Estimates, from a fitted model

# ML-estimated Debye temperature [K]; ML-estimated mean atomic volume [Å^3]; ML-estimated Young's modulus [GPa]; ML-estimated formation enthalpy per atom [eV/atom]; ML-estimated thermal conductivity [W/(m K)]
Cr0.96Fe0.04 | 610 11.99 279 0.08 21.9
Al2Pt3 | 290 14.49 203 -0.94 17.6
C1 Ge1 Nb1 (P-62m, No. 189) | 500 13.26 305 -0.38 17.0
Mo5 Sc1 | 380 16.46 217 -0.04 58
Ge6 Nd4 Pd7 | 280 18.95 119 -0.92 14.2
La3Bi4Cu3 | 230 25.3 102 -0.73 1.82
HoNi1.4Cu0.6 | 270 16.17 116 -0.39 21.8
Y4Ir3O4 | 310 15.70 169 -2.34 10.5
Ba1 Co13 | 370 13.14 157 0.02 24.9
Er0.4Hf0.6Re2 | 260 17.39 211 -0.31 14.3
LiNdBi2 | 180 26.8 60 -0.84 16.8
RhAl5 | 460 16.19 161 -0.47 18.4
Sr5Rh2 | 170 34.9 29.0 -0.20 6.1
Au3 Li1 P1 | 160 17.11 59 -0.29 18.2
As2 Gd1 Ru2 | 280 17.33 157 -0.79 11.3
C1 S1 Si2 | 460 15.54 104 -0.42 39.0
Ag1 In1 S4 Zn2 | 270 21.9 64 -0.76 2.19
Fe0.95Pd0.05 | 440 12.10 195 0.02 59
LiMn0.75Zn0.25As (P4/nmm, No. 129) | 310 17.86 75 -0.58 4.20
As3 Sb1 | 250 23.6 70 -0.03 3.79
Er1 Ir1 Pb1 | 200 21.3 117 -0.67 8.0
Ba4 S27 V12 (C2/m, No. 12) | 280 20.3 58 -1.28 1.12
La6 O12 W1 (R-3, No. 148) | 370 15.78 149 -3.52 2.25
Na2Tl0.97Al0.03 | 150 29.7 17.4 -0.11 19.2
Br6 Co3 O22 Si2 | 320 14.21 58 -0.63 2.22
TiAsH9O9 | 400 9.53 40.6 -1.41 1.32
Bi1 Pd1 Yb1 | 170 23.7 70 -0.88 5.6
As6 Pd7 Pt4 | 190 15.31 76 -0.42 10.4
O1 Ru2 Si4 | 530 13.50 253 -0.79 8.3
As7 Be2 Ge1 Pr3 Si1 | 320 21.3 107 -0.80 2.39
Rh1 Sb1 Se4 | 210 22.9 58 -0.37 2.73
Ge2 I9 Na1 | 110 40.9 13.9 -0.46 0.473